Source of all values: a machine-learned model estimating the named method's output, not calculations or measurements. Some random noise has been added.

The value we adopt for the ML-predicted HSE06 binding energy of a vacant Hf site directly beside a single Re atom replacing Hf in HfZrO4 (remark: all defects neutral) is 2.6 eV.
Note on a complex of Si occupying one Ti site and Ru at an interstitial site at nearest-neighbour separation in tetragonal SrTiO3: neutral-pair binding energy with ML-predicted HSE06 is 0.04 eV.
Question: For P at a site normally held by Ge at an interface site in the MoSi2/Ge(001) stack (remark: an idealized interface), what is the best-site segregation energy (interface minus semiconductor interior) in ML-predicted r2SCAN? Answer: -1.5 eV.
For an overlayer of Cu(001) on B-ended aluminium diboride-type TaB2(0001) with O at a dose of 2.3e14 cm^-2 at the buried interface (remark: this method has passed no lab check, and failed one on pairs that react), the relaxed film-substrate work of separation at the ML-predicted r2SCAN+rVV10 level of theory is 2.5 J/m².
The bulk-to-interface segregation energy for the TiGe2 (C54)/Si(111) interface with Be on a host lattice site (remark: an idealized interface), according to ML-predicted r2SCAN, is -1.99 eV.
System: the F interstitial at the boundary between Si(110) and a film of Ta (bcc) (remark: an idealized interface); functional: ML-predicted r2SCAN; dopant segregation energy (best interface site relative to the semiconductor interior, negative if the interface is preferred): -1.31 eV.
